# Machine-learning estimates for known or invented materials (not calculations)

Calculations on amorphous Te63Ni31Ta6 oxide with ML-r²SCAN with HSE06's shift (remark: a learned potential made the glass; this method failed a lab check) yield an estimated Tauc gap of 3.66 eV.
With ML-r²SCAN with HSE06's shift, we obtain for a-Se-Sb-S (29 at.% Sb and 29 at.% S, balance Se) (remark: a learned potential made the glass; this method failed a lab check) an estimated Tauc gap of 1.39 eV.